Predictions of a model fitted to DFT

## SrSnGe in No. 187
ML-r2SCAN results
mean linear thermal expansion at 300 K: 17.1 ppm/K

## Sc₃ReSi₃ in No. 62
ML-r2SCAN results
estimated band gap: 0.00 eV

## Pm3̄m YPt₃ (100)/Cmcm indium(I) bromide (111), fit 4
ML-r2SCAN+rVV10 with HSE06 band edges results
remark: this method failed a lab check
electron barrier: 0.93 eV

## Fe₃CoSi₄ in No. 1, pair of Fe_Si and Si_Fe antisite defects, charge: 0
ML-r2SCAN results
energy to exchange two nearby atoms: 2.08 eV

## Nb₃Te₂ in No. 139
ML-PBEsol results
resistivity at 300 K: 29.8 μΩ cm

## CeRh₃B₂ in No. 191
ML-r2SCAN results
energy of formation: -0.74 eV per atom

## Cd₄Ta₂O₉ in No. 165
ML-r2SCAN results
static permittivity: 16.1

## Li₅Ac₂ in No. 139
ML-r2SCAN results
bulk modulus: 17.6 GPa

## molybdic anhydride in No. 11, Mn(Mo)
ML-r2SCAN+rVV10 with HSE06 band edges results
remark: further charges may be stable
transition level above valence band (+1/0): 1.09 eV

## Co₃BeSe₄ in No. 215
ML-r2SCAN results
remark: without LO-TO splitting
top optical phonon: 448 cm⁻¹

## La₃MnAlS₇ in No. 173, (101̄0)-oriented surface
ML-r2SCAN results
surface energy: 0.73 J/m²

## titanium(I) bromide in No. 225
ML-r2SCAN results
bulk modulus: 24.7 GPa

## CoSe₂(VO₄)₂(OH)₂·4H₂O in No. 14
ML-r2SCAN+U results
energy of formation: -1.36 eV per atom

## Mg₂Cu₆Ga in No. 136
ML-r2SCAN results
plasma frequency: 6.65 eV

## titanium aluminide (101) bonded to fluorite-type strontium fluoride (110)
ML-r2SCAN+rVV10 with HSE06 band edges results
electron barrier: 2.55 eV

## Sn₃Pt on amorphous hafnium silicate, with 7 O/nm² at the interface
ML-r2SCAN results
remark: a learned potential made the glass; this method failed a lab check
effective work function: 5.06 eV